# Neural-network predictions for known or invented materials

Sr4CaTe5 [R-3m] was studied in ML-r2SCAN+rVV10 and r2SCAN, where its highest infrared-active longitudinal optical mode frequency equals 197 cm^-1.
ordered Mg₀.₂Hg₀.₈S [I-4] was studied in ML-r2SCAN and r2SCAN+rVV10, where its highest infrared-active longitudinal optical mode frequency equals 346 cm^-1.
scandium iodate [R-3] was studied in ML-r2SCAN+rVV10 and r2SCAN, where its highest infrared-active longitudinal optical mode frequency equals 862 cm^-1.
Within ML-DFT-r2SCAN, boron phosphide [P6₃mc] is found to have a highest infrared-active longitudinal optical mode frequency of 840 cm^-1.
lithium tetrachloroaluminate [I-4] was studied in ML-r2SCAN+rVV10 and r2SCAN, where its highest infrared-active longitudinal optical mode frequency equals 530 cm^-1.
Within ML-DFT-r2SCAN, cobalt indium titanium sulfide (CoInTiS₃) [P2₁/m] is found to have a highest infrared-active longitudinal optical mode frequency of 392 cm^-1.
Within ML-DFT-r2SCAN, Cu2 Hg1 O3 S1 Si1 [Cm] is found to have a highest infrared-active longitudinal optical mode frequency of 957 cm^-1.
Hg1 Li2 Se5 Si2 [P3] was studied in ML-DFT-r2SCAN, where its highest infrared-active longitudinal optical mode frequency equals 498 cm^-1.
sodium erbium selenide (NaErSe₂) [R-3m] was studied in ML-r2SCAN and r2SCAN+rVV10, where its highest infrared-active longitudinal optical mode frequency equals 226 cm^-1.
NaNdTe2 [R-3m] was studied in ML-r2SCAN and r2SCAN+rVV10, where its highest infrared-active longitudinal optical mode frequency equals 182 cm^-1.
Within ML-r2SCAN+U and HSE06, Cd2FeRh3O8 [R-3m] is found to have a highest infrared-active longitudinal optical mode frequency of 639 cm^-1.
Sr3CaMnO6 [R-3c] was studied in ML-PBEsol+U, where its highest infrared-active longitudinal optical mode frequency equals 600 cm^-1.
Within ML-DFT-r2SCAN, zinc metatitanate [R3c] is found to have a highest infrared-active longitudinal optical mode frequency of 786 cm^-1.
Within ML-r2SCAN+rVV10 and r2SCAN, Cs1 S4 Si1 Tm1 [P2₁2₁2₁] is found to have a highest infrared-active longitudinal optical mode frequency of 584 cm^-1.
AlGaHgSe4 [C2/m] was studied in ML-DFT-r2SCAN, where its highest infrared-active longitudinal optical mode frequency equals 393 cm^-1.
AlOF [Fddd] was studied in ML-DFT-r2SCAN, where its highest infrared-active longitudinal optical mode frequency equals 933 cm^-1.
zinc gold actinium oxide (Zn₂AuAc₃O₈) [R-3m] was studied in ML-r2SCAN+U and HSE06, where its highest infrared-active longitudinal optical mode frequency equals 662 cm^-1.
plutonium oxychloride [P4/nmm] was studied in ML-r2SCAN and HSE06, where its highest infrared-active longitudinal optical mode frequency equals 531 cm^-1.
ordered SnTe₀.₂₅Se₀.₅S₀.₂₅ [P-1] was studied in ML-r2SCAN and r2SCAN+rVV10, where its highest infrared-active longitudinal optical mode frequency equals 237 cm^-1.
Within ML-r2SCAN and r2SCAN+rVV10, bismuth magnesium oxide (Bi₂Mg₆O₉) [P-1] is found to have a highest infrared-active longitudinal optical mode frequency of 727 cm^-1.
Within ML-r2SCAN+U and HSE06, sodium manganese nitride (Na₁₄Mn₂N₉) [P2₁] is found to have a highest infrared-active longitudinal optical mode frequency of 857 cm^-1.
Within ML-DFT-r2SCAN, K3 O18 P5 Ra1 Sc2 [P-1] is found to have a highest infrared-active longitudinal optical mode frequency of 1235 cm^-1.
Within ML-r2SCAN and r2SCAN+rVV10, O13 S1 Sn1 Te3 Zr2 [R3m] is found to have a highest infrared-active longitudinal optical mode frequency of 1042 cm^-1.
Within ML-r2SCAN+rVV10 and r2SCAN, Ca2 Se2 Te1 [I4/mmm] is found to have a highest infrared-active longitudinal optical mode frequency of 247 cm^-1.
gallium ruthenium oxide (GaRuO₃) [R3m] was studied in ML-PBEsol+U, where its highest infrared-active longitudinal optical mode frequency equals 696 cm^-1.
AgUO4 [P2/c] was studied in ML-r2SCAN and HSE06, where its highest infrared-active longitudinal optical mode frequency equals 792 cm^-1.
Within ML-DFT-r2SCAN, ordered Ba₀.₅Ca₀.₅Se [Pnma] is found to have a highest infrared-active longitudinal optical mode frequency of 254 cm^-1.
Within ML-DFT-r2SCAN, As2 O5 Pt1 Sr1 [Cm] is found to have a highest infrared-active longitudinal optical mode frequency of 835 cm^-1.
B2 Nb1 O6 Rb1 [Cmc2₁] was studied in ML-DFT-r2SCAN, where its highest infrared-active longitudinal optical mode frequency equals 1506 cm^-1.
Within ML-r2SCAN and HSE06, As1 S7 V1 Y3 [P6₃] is found to have a highest infrared-active longitudinal optical mode frequency of 404 cm^-1.
Within ML-DFT-r2SCAN, barium scandium oxide (Ba₅Sc₂O₁₀) [Cc] is found to have a highest infrared-active longitudinal optical mode frequency of 788 cm^-1.
Within ML-DFT-r2SCAN, beryllium lutetium oxide (Be₂Lu₂O₅) [P2₁/c] is found to have a highest infrared-active longitudinal optical mode frequency of 1013 cm^-1.